Values estimated by a neural network for known or invented materials:

[ML-GW (G0W0 from r2SCAN)] triclinic Sc(NO3)3·5H2O [P-1, triclinic]: predicted band gap = 7.7 eV
[ML-DFT (r2SCAN)] Ga on amorphous HfO2 with 4.5 O/nm² between them (remark: a learned potential made the glass): unrelaxed work of separation = 2.6 J/m²
[ML-r2SCAN+rVV10] LaOCl(001) (P4/nmm)/Ru(0001) (P6_3/mmc) stack (remark: this method failed a lab check): work of separation = 1.0 J/m²
[ML-r2SCAN+rVV10] Sb–Te–S glass (63 at.% Sb, 7 at.% Te and 30 at.% S) (remark: a learned potential made the glass): Young's modulus = 26 GPa
[ML-DFT (r2SCAN)] monoclinic RuCdAl4NO7 [P2_1, monoclinic], 300 K: isotopically pure lattice thermal conductivity = 10 W/(m K)
[ML-DFT (r2SCAN)] ScInOSe2 [Aem2], In and Sc on each other's sites, charge: 0: energy to exchange two nearby atoms = 1.1 eV
[ML-DFT (r2SCAN)] cubic MnRu3Be16Al4 intermetallic [P-43m, cubic]: phonon-limited resistivity at 300 K = 29 μΩ cm
[ML-r2SCAN+rVV10 with HSE06 band edges] film of Y2O3(110) (Ia-3) on K3OI(110) (Pm-3m): valence offset (film less substrate) = -1.9 eV
[ML-r2SCAN+rVV10 with HSE06 band edges] K(110)/antifluorite-structured Na2O(111): electron barrier = 1.0 eV
[ML-DFT (r2SCAN)] La in Ir at 750 K: free energy of segregation to grain boundaries = -2.2 eV
[ML-DFT (r2SCAN)] monoclinic VAgO2F2 [P2_1/m, monoclinic], (10-1) surface, from the bulk band edges: ionization energy = 7.0 eV
[ML-DFT (r2SCAN)] orthorhombic Ti3Co4 intermetallic [Immm, orthorhombic]: shear modulus = 83 GPa
[ML-DFT (r2SCAN)] hexagonal BaAg5 intermetallic [P6/mmm, hexagonal]: predicted band gap = 0.0 eV
[ML-HSE06 + spin-orbit coupling] Al0.25Ga0.75As/Hg0.1875Cd0.8125S on InP(001) (remark: this method failed a lab check): electron barrier from the first layer into the second = -0.6 eV
[ML-DFT (r2SCAN)] hexagonal iron cobalt bromide Fe3Co4Br3 [P6_3mc, hexagonal], (20-21) surface: surface energy = 0.3 J/m2
[ML-r2SCAN+rVV10] Al-Zr-Si-O-N glass (cation ratio Al:Zr:Si = 85:11:4, N/(N+O) = 0.18) (remark: a learned potential made the glass): density = 3.4 g/cm³